Output of a DFT surrogate for known or invented materials (not simulated directly).

Crystal & Theory & Remark & Gravimetric density [g cm⁻³] \\
\hline
amorphous In57Si28Zn15 oxide & ML-r2SCAN+rVV10 & a learned potential made the glass & 5.45 \\
amorphous Sb22P15S63 & ML-r2SCAN+rVV10 & a learned potential made the glass & 3.25 \\